{"formula": "monoclinic GeInSbSr2", "sg": "P21/m", "case": "at a temperature of 300 K", "xc": "ML-r²SCAN", "phonon frequency below which 50% of the heat is carried [cm-1]": 33.1}